These notes report only estimates from a machine-learned model of what the named methods would give, not calculations or measurements. Some random noise has been added.

For the O_N substitutional defect in the first coordination shell of Li at a site normally held by Al in AlN, the surrogate HSE06 pair binding strength (energy by which the neutral pair lies below its separate neutral constituents) is about 4.90 eV.
Our surrogate HSE06 estimate of the neutral-pair binding energy (positive when the pair is more stable than its separate neutral parts) for monolayer WS2 with substitutional Sb on the S site sitting right next to the Hf_W substitutional defect is 1.0 eV.
We consider a complex of the As-on-N substitution and an extra Na atom between lattice sites at nearest-neighbour separation in cubic BN (remark: all defects neutral), for which the surrogate HSE06 pair binding energy is 0.6 eV.
Next is one Ag atom adsorbed on the sheet directly beside the Ge-on-Mo substitution in monolayer MoSe2, where surrogate HSE06 puts the binding energy (separated minus paired, all defects neutral) at 1.98 eV.
We report the surrogate HSE06 defect-defect binding energy for Au at an interstitial site with the Au_Zn substitutional defect as its nearest neighbour in ZnO (remark: all defects neutral) as about 2.17 eV.
Method: surrogate HSE06; property: binding energy (separated minus paired, all defects neutral); structure: a pair of adjacent defects in Sc2O3 comprising an extra Al atom between lattice sites and Sr on the Sc sublattice; value: about 6.0 eV.
The surrogate HSE06 pairwise binding energy for one F atom in place of a host O atom directly beside one Be atom in place of a host Y atom in Y2O3 (Ia-3) (remark: all defects neutral) is 5.2 eV.
The short answer is that the surrogate HSE06 pairing energy (isolated neutral defects minus neutral pair, positive if bound) for the first-neighbour pair formed by one Ag atom in an interstitial position and the H_O substitutional defect in rutile GeO2 is about 3.6 eV.
Property: neutral complex binding energy; system: In on the Zn sublattice directly beside interstitial Mn in wurtzite ZnO; surrogate HSE06 value: 0.7 eV.
For a system consisting of substitutional Fe on the Zn site and an extra Ag atom between lattice sites side by side in zinc-blende ZnSe, the surrogate HSE06 binding energy (energy released when two neutral defects form a neutral pair) is 1.09 eV.
If surrogate HSE06 is used for litharge-type SnO with an extra Li atom between lattice sites sitting right next to Mo on the Sn sublattice (remark: all defects neutral), the resulting defect-pair binding energy is 0.8 eV.
